Machine-learning estimates, not calculations

estimated r2SCAN+rVV10 predicts that R-3m HgIn(10-14) on Fm-3m PaN(100) has a work of separation per unit area of 1.6 J m-2.
estimated r2SCAN+rVV10 predicts that the interface between CuZn(110) and zirconia(210) (polar orthorhombic hafnia structure) (remark: this method failed a lab check: a work of adhesion's change between two substrates) has an interface separation energy of 1 J m-2.
estimated r2SCAN+rVV10 gives orthorhombic Si2CN4(100) on trigonal BaMg2Sb2(0001) a work of separation per unit area of 1.2 J m-2.
estimated r2SCAN+rVV10 gives hexagonal Nb2AlC(0001) on rhombohedral diyttrium carbide (0001) a work of separation per unit area of 3.1 J m-2.
estimated r2SCAN+rVV10 predicts that trigonal Sb2Te(0001) on trigonal lanthanum oxide (01-11) (remark: this method failed a lab check: work of separation) has a work of separation per unit area of 0.4 J m-2.
estimated r2SCAN+rVV10 gives cubic nickel monoaluminide (111) on rhombohedral MgAl2Se4(0001) (remark: this method failed a lab check: work of separation) a work of separation per unit area of 1.2 J m-2.
estimated r2SCAN+rVV10 gives fcc gold(111) on cubic rubidium fluoride (100) (remark: this method failed a lab check: work of separation) a work of separation per unit area of 0.4 J m-2.
estimated r2SCAN+rVV10 gives Pm-3m LaSn3(100) on R-3m BaNiF6(11-20) (remark: this method failed a lab check: work of separation) a work of separation per unit area of 3.8 J m-2.
estimated r2SCAN+rVV10 predicts that Ca(111) on VN(001) (rock salt structure) (remark: this method has passed no lab check, and failed one on pairs that react) has an interface separation energy of 1.6 J m-2.
estimated r2SCAN+rVV10 predicts that Pnma ZrPtGe(001) on Pm-3n V3Sn(111) has a work of separation per unit area of 4.2 J m-2.
estimated r2SCAN+rVV10 predicts that cubic ScPt3(111) on fcc silver(100) has a work of separation per unit area of 2.7 J m-2.
estimated r2SCAN+rVV10 gives P63/mmc Ti2GaC(0001) on P63/mmc Hf(0001) a work of separation per unit area of 4.4 J m-2.
estimated r2SCAN+rVV10 gives fcc nickel(100) on rhombohedral LaCuO2(01-12) (remark: this method failed a lab check: work of separation) a work of separation per unit area of 1.6 J m-2.
estimated r2SCAN+rVV10 predicts that orthorhombic indium monosulfide (100) on perovskite calcium stannate (001) has a work of separation per unit area of 0.7 J m-2.
estimated r2SCAN+rVV10 predicts that cubic FeNi3(100) on B2 TiTc(100) has a work of separation per unit area of 4.8 J m-2.
estimated r2SCAN+rVV10 predicts that cubic rubidium selenide (111) on silica(101) [P4_12_12] has a work of separation per unit area of 1.5 J m-2.